At the ML-r2SCAN+rVV10 level, TiN (001) on CaZrO3 (001) (orthorhombic perovskite structure) (remark: this method failed a lab check) shows a work of separation of 1.4 J/m2.

At the ML-r2SCAN+rVV10 level, Sn (100) on ZrSiO4 (101) (zircon structure) (remark: this method failed a lab check) shows a work of separation of 0.7 J/m2.

According to ML-r2SCAN+rVV10, RuAl (110) on YB6 (111) (calcium hexaboride structure) (remark: this method failed a lab check) has a work of separation of 2.9 J/m2.

According to ML-r2SCAN+rVV10, TiAl (101) on ZrN (001) (rock salt structure) (remark: this method failed a lab check) has a work of separation of 2.4 J/m2.

According to ML-r2SCAN+rVV10, Pt3Sn (111) on WSi2 (110) (molybdenum disilicide structure) (remark: this method failed a lab check) has a work of separation of 3.6 J/m2.

According to ML-r2SCAN+rVV10, Zn(0001) on ZrC(001) (rock salt structure) (remark: this method failed a lab check) has a work of separation of 1.7 J/m2.

According to ML-r2SCAN+rVV10, Hf(0001) on B-ended ZrB2(0001) (aluminium diboride structure) (remark: this method failed a lab check) has a work of separation of 6.5 J/m2.

According to ML-r2SCAN+rVV10, La (111) on MoC (10−11) (tungsten carbide structure) (remark: this method failed a lab check) has a work of separation of 3.0 J/m2.